Machine-learning estimates, not calculations

Calculations on a Si dopant on a Ga site adjacent to Be in an interstitial position (Si_Ga–Be_i) in β-gallium oxide [C2/m] with estimated HSE06 (remark: shallow levels aren't counted) yield a (3+/+) thermodynamic transition level above the valence band edge of 3.75 eV.
Calculations on Al on Si's site next to Al on Si's site in 4H-SiC [P63mc] with surrogate HSE06 yield an E_bind (neutral pair from neutral constituents, > 0 is attractive) of 0.23 eV.
With ML-HSE06, we obtain for an As dopant on a N site adjacent to a B dopant on an Al site (AsN–BAl) in wurtzite aluminum nitride [P6_3mc] (remark: shallow levels aren't counted) a (4+/3+) thermodynamic transition level above the valence band edge of 0.28 eV.
Calculations on As on In's site next to O on P's site in zinc-blende InP [F-43m] with surrogate HSE06 yield an E_bind (As_In (q = 0) + O_P (q = 0) + e⁻ -> (As_In-O_P) (q = -1), > 0 is attractive) of 1.22 eV.
With surrogate r²SCAN, we obtain for N migration by the interstitial mechanism in HfO2 [Pca21] (polar orthorhombic, charge -1) a migration barrier of 0.89 eV.
With estimated HSE06, we obtain for a Cl dopant on an As site adjacent to Na in an interstitial position (Cl_As–Na_i) in cubic boron arsenide [F-43m] an E_bind (Cl_As (q = +2) + Na_i (q = +1) -> (Cl_As-Na_i) (q = +3), > 0 is attractive) of -0.95 eV.
Calculations on C on W's site next to I on S's site in 2H-WS2 [P63/mmc] with ML-predicted HSE06 yield an E_bind (Fermi energy at the conduction band edge, > 0 is attractive) of 1.57 eV.
With estimated HSE06, we obtain for a N dopant on an O site adjacent to a W dopant on a Zr site (NO–WZr) in monoclinic zirconia an E_bind (Fermi energy at the conduction band edge, > 0 is attractive) of -0.08 eV.
Calculations on H in an interstitial position adjacent to Ni in an interstitial position (H_i–Ni_i) in diamond-cubic germanium [Fd-3m] with ML-predicted HSE06 (remark: shallow levels aren't counted) yield a (+/-) thermodynamic transition level above the valence band edge of 0.32 eV.
With surrogate HSE06, we obtain for a C dopant on an O site adjacent to H in an interstitial position (C_O–H_i) in rhombohedral lanthanum aluminate an E_bind (C_O (q = -2) + H_i (q = +1) -> (C_O-H_i) (q = -1), > 0 is attractive) of 2.12 eV.
Calculations on Mn on Al's site next to Sn on Al's site in α-Al2O3 [R-3c] with ML-predicted HSE06 yield an E_bind (Fermi energy at mid-gap, > 0 is attractive) of 0.66 eV.
Calculations on a Sr dopant on a Ga site adjacent to a Ti dopant on a Ga site (SrGa–TiGa) in α-gallium nitride with ML-predicted HSE06 yield an E_bind (Sr_Ga (q = 0) + Ti_Ga (q = +1) -> (Sr_Ga-Ti_Ga) (q = +1), > 0 is attractive) of 0.42 eV.
Calculations on a Br dopant on an O site adjacent to Na in an interstitial position (Br_O–Na_i) in anatase (titanium dioxide) with surrogate HSE06 (remark: shallow levels aren't counted) yield a (4+/2+) thermodynamic transition level above the valence band edge of 0.95 eV.
Calculations on a C dopant on an O site adjacent to a Sb dopant on a Zr site (CO–SbZr) in zircon (ZrSiO4) with ML-estimated HSE06 (remark: shallow levels aren't counted) yield a (+/0) thermodynamic transition level above the valence band edge of 2.91 eV.
With surrogate HSE06, we obtain for interstitial Cu next to interstitial F in α-quartz SiO2 [P3221] an E_bind (neutral pair from neutral constituents, > 0 is attractive) of 5.87 eV.
With ML-estimated HSE06, we obtain for an As dopant on an O site adjacent to a Cd dopant on a Si site (AsO–CdSi) in sinoite (disilicon dinitride oxide) (remark: shallow levels aren't counted) a (0/-) thermodynamic transition level above the valence band edge of 2.37 eV.
With surrogate r²SCAN, we obtain for Pd_i diffusion in cubic calcium fluoride [Fm-3m] (fluorite-type, charge state 0) a migration barrier of 0.87 eV.
Calculations on a pair made of a B substitutional on Zn and a Sc substitutional on Zn in wurtzite zinc monoxide with ML-predicted HSE06 yield an E_bind (B_Zn (q = +1) + Sc_Zn (q = +1) -> (B_Zn-Sc_Zn) (q = +2), > 0 is attractive) of -0.31 eV.
Calculations on B migration by the interstitial mechanism in Y2O3 [Ia-3] (bixbyite, charge +3) with surrogate r²SCAN yield a migration barrier of 2.06 eV.
Calculations on a N vacancy adjacent to a N vacancy (VN–VN) in β-silicon nitride [P6_3/m] with ML-HSE06 (remark: shallow levels aren't counted) yield a (3-/4-) thermodynamic transition level above the valence band edge of 5.7 eV.
With ML-HSE06, we obtain for C in an interstitial position adjacent to Cr in an interstitial position (C_i–Cr_i) in silicon-I an E_bind (C_i (q = 0) + Cr_i (q = +1) -> (C_i-Cr_i) (q = +1), > 0 is attractive) of 1.31 eV.
Calculations on an Al dopant on a Ce site adjacent to Ni in an interstitial position (Al_Ce–Ni_i) in ceria (CeO2) [Fm-3m] with ML-estimated HSE06 (remark: shallow levels aren't counted) yield a (+/0) thermodynamic transition level above the valence band edge of 2.29 eV.
With ML-estimated HSE06, we obtain for an O-on-Be antisite defect adjacent to Fe in an interstitial position (O_Be–Fe_i) in wurtzite beryllium oxide an E_bind (O_Be (q = -2) + Fe_i (q = 0) -> (O_Be-Fe_i) (q = -2), > 0 is attractive) of 4.15 eV.
With estimated HSE06, we obtain for a Se dopant on a P site adjacent to a Ga vacancy (SeP–VGa) in zinc blende gallium phosphide an E_bind (Fermi energy at the valence band edge, > 0 is attractive) of 0.58 eV.
With ML-estimated HSE06, we obtain for a C dopant on an O site adjacent to a Sr dopant on a Hf site (CO–SrHf) in monoclinic HZO [Pc] (ordered alloy) (remark: shallow levels aren't counted) a (2-/4-) thermodynamic transition level above the valence band edge of 3.9 eV.
Calculations on Mg_i diffusion in tetragonal tin monoxide [P4/nmm] (tetragonal, charge state +2) with ML-estimated r²SCAN yield a migration barrier of 0.68 eV.
Calculations on Na on W's site next to a vacancy of Se in 2H-WSe2 [P63/mmc] with surrogate HSE06 yield an E_bind (Na_W (q = -1) + V_Se (q = 0) -> (Na_W-V_Se) (q = -1), > 0 is attractive) of 1.59 eV.